Approximate values from a learned model for real and hypothetical materials (not simulated directly)

In3Fe4 (space group I4/mmm) by ML-DFT (PBEsol) -> electrical resistivity at 300 K 21.1 μΩ·cm
amorphous Al0.71Y0.22Sr0.07O1.465 by ML-r2SCAN+rVV10 (remark: a learned potential made the glass) -> energy of formation from the elements -3.39 eV per atom
SeS2 (space group Ama2) by ML-r2SCAN+rVV10 -> formation energy per atom 0.08 eV per atom
Pt3Hf on amorphous HfO2 by ML-DFT (r2SCAN) (remark: a learned potential made the glass; this method failed a lab check) -> effective gate work function φ_m,eff 4.52 eV